| Compound | Method | Remark | Conduction band discontinuity (barrier for electrons) [eV] |
|---|---|---|---|
| 4H-SiC–amorphous Sc0.6Al0.4O1.5 interface | ML-r2SCAN with hybrid band edges | a learned potential made the glass; this method failed a lab check | 0.96 |
| amorphous Hf0.8Ti0.2O2 on monolayer MoS2 | ML-r2SCAN with hybrid band edges | a learned potential made the glass; this method failed a lab check | 1.71 |
| InGaAs2–amorphous Si0.9Hf0.1O2 interface | ML-r2SCAN with hybrid band edges, after melting in r2SCAN | this method failed a lab check | 4.62 |
| GaN–amorphous Al0.9Ta0.1O1.6 interface | ML-r2SCAN with hybrid band edges | a learned potential made the glass; this method failed a lab check | 2.61 |